Estimated by a model fitted to DFT

| crystal | symmetry | system | functional | remark | result |
|---|---|---|---|---|---|
| α-Al2O3 | - | complex of P replacing an Al atom and a Cu interstitial | surrogate HSE06 | shallow levels aren't counted | distance of the +4/+3 level below the conduction band 6.24 eV |
| monoclinic ZrO2 | - | 1NN complex of the In-on-Zr substitution with Ti at a site normally held by Zr | ML-predicted HSE06 | shallow levels aren't counted | charge transition level (+1/0) below the conduction band minimum 4.72 eV |
| monoclinic HfO2 | P21/c | complex of Li replacing a Hf atom and Zr replacing a Hf atom | ML-HSE06 | shallow levels aren't counted | energy of the +1/0 transition below the conduction band bottom 5.02 eV |
| 4H-SiC | - | Nb_C-P_Si complex | ML-predicted HSE06 | shallow levels aren't counted | energy of the +2/+1 transition below the conduction band bottom 1.36 eV |
| 2H-MoS2 | - | F interstitial beside substitutional La on the Mo sublattice | estimated HSE06 | shallow levels aren't counted | E_C − ε(0/-1) 0.98 eV |
| quartz-type GeO2 | - | interstitial H and the S_O substitutional defect on neighbouring sites | estimated HSE06 | shallow levels aren't counted | depth of the +1/-1 level below the CBM 0.87 eV |